Machine-learning estimates, not calculations

## cadmium telluride, diffusion of cadmium-site silicon via cadmium vacancies, net charge 0
ML-HSE06 hybrid DFT results
migration barrier: 2.06 eV

## germanium, interstitial hafnium diffusion, doubly positive
ML-estimated HSE06 hybrid DFT results
migration barrier: 1.58 eV